According to ML-r2SCAN meta-GGA, rhombohedral ordered Al$_{0.75}$Sc$_{0.25}$N (R-3m) has a mean linear thermal expansion at 300 K of 7.1 ppm/K.

At the ML-r2SCAN meta-GGA level, TlTiVO5 (Pna21) shows a mean linear thermal expansion at 300 K of 9.6 ppm/K.

According to ML-r2SCAN, quasi-harmonic to first order, MgBiZn10 (Pmmm) has a mean linear thermal expansion at 300 K by r2SCAN of 23.0 10⁻⁶/K.

At the ML-r2SCAN, quasi-harmonic to first order level, triclinic Na$_2$CaFe$_2$WO$_8$ (P-1) shows a mean linear thermal expansion at 300 K by r2SCAN of 11.9 10⁻⁶/K.